According to ML-r²SCAN+rVV10, YZrGe2 in Pmn21 has a shear modulus of elasticity of 66 GPa.